Calculated results with some random noise added

The B_C-Be_Si pair in 4H-SiC was studied in approximate HSE06 (remark: B_C–Be_Si(+3) can rearrange into a lower defect; B_C–Be_Si can rearrange into a lower defect), where its charge-conserving binding energy for B_C(+1) + Be_Si(0) + 2 h⁺ → B_C–Be_Si(+3) equals 3.49 eV.